{"compound": "hexagonal Zr6CoSn2", "space_group": "P-62m, No. 189", "method": "ML-r2SCAN meta-GGA", "reflectance at 650 nm [%]": 52.6}
{"compound": "melilite-type Gd2Be2GeO7", "method": "ML-r2SCAN shifted to the HSE06 gap", "birefringence value (Δn) at λ = 589 nm": 0.033}
{"compound": "monoclinic Ca3Mg2In4", "space_group": "C2/m, No. 12", "method": "ML-r2SCAN meta-GGA", "cohesive energy E_c [eV atom⁻¹]": 2.58}
{"compound": "FrLa3F10", "space_group": "Fm-3m", "method": "ML-r2SCAN shifted to the HSE06 gap", "absorption threshold for vertical transitions at α = 1 μm⁻¹ [eV]": 9.03}
{"compound": "tetragonal Y3Mg19Sc2Al3In2", "space_group": "P4/mbm, No. 127", "method": "ML-r2SCAN meta-GGA", "density of states at the Fermi energy [per eV per atom]": 0.458}
{"compound": "tetragonal Au2Zn2In", "space_group": "I4/mmm, No. 139", "method": "ML-r2SCAN meta-GGA", "Fermi velocity v_F (rms) [×10⁵ m/s]": 11.4}
{"compound": "monoclinic HfTl2P3I2Cl13", "space_group": "C2/m, No. 12", "method": "ML-r2SCAN+rVV10", "cohesive energy E_c [eV atom⁻¹]": 3.13}
{"compound": "orthorhombic Cu3Si4Pt7", "space_group": "Imm2, No. 44", "method": "ML-r2SCAN meta-GGA", "imaginary part of the dielectric function at 633 nm": 19.7}
{"compound": "triclinic Ta2Te4O13", "space_group": "P-1, No. 2", "system": "Ga atom occupying an O lattice site (Ga(O)), in the growth limit that most favours this defect", "method": "ML-r2SCAN with HSE06 band edges", "remark": "further charges may be stable", "defect formation energy ΔH_D,q (q = 0, E_F = E_V) [eV]": 4.40}
{"compound": "MoW7Se16", "space_group": "P3", "method": "ML-r2SCAN meta-GGA", "maximum TSM electromechanical coupling k² [%]": 0.1}
{"compound": "triclinic Cs4Ag2VPS8", "space_group": "P1, No. 1", "method": "ML-r2SCAN meta-GGA", "electron-polaron binding energy E_b [meV]": 105}
{"compound": "orthorhombic CaMg6Cu6", "space_group": "Immm, No. 71", "method": "ML-r2SCAN meta-GGA", "real part ε_1 of the complex permittivity for 633 nm light": -16.9}
{"compound": "orthorhombic SrAuCu", "space_group": "Immm, No. 71", "method": "ML-r2SCAN meta-GGA", "interband contribution to ε_2 at 1.25 eV": 10.8}
{"compound": "rhombohedral Mg2CdTeO6", "space_group": "R3, No. 146", "method": "ML-r2SCAN meta-GGA", "piezoelectric stress coefficient e_33 maximized over crystal orientation [C m⁻²]": 0.75}
{"compound": "Cd2V3O9", "space_group": "Cc", "method": "ML-r2SCAN+U", "mean-field transition temperature T_MF [K]": 10.8}
{"compound": "orthorhombic La2Pd4Zn5", "space_group": "Fmmm, No. 69", "method": "ML-r2SCAN meta-GGA", "largest principal plasma frequency [eV]": 3.88}
{"compound": "triclinic Sr3Ca3TcRu2O12", "space_group": "P-1, No. 2", "method": "ML-r2SCAN meta-GGA", "widest phononic band gap [cm-1]": 33}
{"compound": "orthorhombic CaRhBi2", "space_group": "Cmcm, No. 63", "method": "ML-r2SCAN+rVV10", "interband contribution to ε_2 at 1.25 eV": 24.0}
{"compound": "monoclinic Ti4CoGePd6Rh4", "space_group": "P21/m, No. 11", "method": "ML-r2SCAN meta-GGA", "largest principal plasma frequency [eV]": 2.94}
{"compound": "trigonal Mn3Cr3Ag8As8", "space_group": "P-3m1, No. 164", "method": "ML-r2SCAN meta-GGA", "modulus of elasticity [GPa]": 67}
{"compound": "aluminum antimonide (AlSb)", "system": "absolute temperature 300 K", "method": "ML-r2SCAN+rVV10", "lattice contribution to the thermal diffusivity [mm²/s]": 43}
{"compound": "MgBe8P6", "space_group": "P2/c", "method": "ML-r2SCAN+rVV10", "band gap pressure coefficient [meV/GPa]": -14}
{"compound": "tetragonal RaZnAg2Se2F2", "space_group": "P4mm, No. 99", "method": "ML-r2SCAN meta-GGA", "stiffness matrix element C44 [GPa]": 23.5}
{"compound": "tetragonal Ba3ThCr3CoGe10", "space_group": "I4/mmm, No. 139", "method": "ML-r2SCAN meta-GGA", "width of the hyperbolic frequency range [eV]": 0.000}
{"compound": "trigonal tungsten sulfoselenide (WSeS)", "space_group": "P-3m1, No. 164", "system": "(01-13) surface plane, from the bulk band edges", "method": "ML-r2SCAN+rVV10", "E_vac − E_CBM [eV]": 4.18}
{"compound": "HfZrFe2As2N2", "space_group": "P1", "method": "ML-r2SCAN meta-GGA", "modulus of elasticity [GPa]": 154}
{"compound": "orthorhombic Na2CdSi2O6", "space_group": "Fdd2, No. 43", "method": "ML-r2SCAN meta-GGA", "vibrational Helmholtz free energy at 298 K [meV/atom]": 50}
{"compound": "Fe2SBr2", "space_group": "Pc", "method": "ML-r2SCAN+rVV10", "cell volume per atom [Å^3/atom]": 23.4}
{"compound": "cubic CaLa12Ni6", "space_group": "Im-3, No. 204", "method": "ML-r2SCAN+rVV10", "saturation magnetic polarisation J_s [T]": 0.027}
{"compound": "tetragonal Ca2Mg3Zr2NpN8", "space_group": "I4/mmm, No. 139", "method": "ML-r2SCAN meta-GGA", "cohesive energy E_c [eV atom⁻¹]": 5.36}
{"compound": "monoclinic C10H14N2O6", "space_group": "Pm, No. 6", "method": "ML-r2SCAN+rVV10", "E(VB) − E(VB−1) [eV]": 0.045}
{"compound": "YWPt2", "space_group": "I4/mmm", "system": "neutral Pt vacancy", "method": "ML-r2SCAN meta-GGA", "M_tot(with vacancy) − M_tot(pristine) [Bohr magnetons]": 0.003}